Os(0001) in contact with Al-terminated Nb<sub>2</sub>AlC(0001) by ML-r2SCAN+rVV10 (remark: this method failed a lab check) → contact angle 73 degrees
orthorhombic Mg<sub>14</sub>AlCu [#38] by ML-r²SCAN → sunlight absorbed by an opaque piece 11.4 %
monoclinic IrPt<sub>2</sub>Ca<sub>8</sub> [#12] by ML-r²SCAN → states at Fermi level 0.499 per eV per atom
Ba3Pd8In [R3m] by ML-r²SCAN → elastic constant (C33) 129 GPa
non-crystalline (SiO2)0.758(Ta2O5)0.242 by ML-r2SCAN with HSE06's shift (remark: a learned potential made the glass; this method failed a lab check) → refractive index at 633 nm 1.702
tetragonal CoNiPt [#107] by ML-r²SCAN → daylight through a 10 nm film 18.1 %
rhombohedral ScTaMg<sub>4</sub> [#160] by ML-r²SCAN → magnetic moment 0.001 μB per atom
orthorhombic Pr<sub>2</sub>Ni<sub>8</sub>P [#38] by ML-r²SCAN → vibrational free energy (600 K) -142 meV/atom
rhombohedral Al<sub>9</sub>Zn<sub>6</sub>Ni<sub>4</sub>Pd [#166] by ML-r²SCAN → interband ε2 (2 eV) 26.4
tetragonal Sr<sub>2</sub>Pt<sub>4</sub>AuGa<sub>3</sub> [#115] by ML-r²SCAN → absorption of a small sphere in water (400 to 700 nm) 23.1 μm²/μm³
orthorhombic LaAgSnTe<sub>3</sub> [#63] by ML-r2SCAN+rVV10 → electron mass (along c) 0.80 m_e
TaMg2C [C2/m] by ML-r²SCAN → interband ε2 (5 eV) 6.37